formula  space group  system  theory  remark  formation energy with Fermi level in mid gap [eV]
Sr2SiS4  P21  F_S, under the most favorable growth conditions for the defect  ML-r²SCAN with HSE06 band edges  further charges may be stable  1.24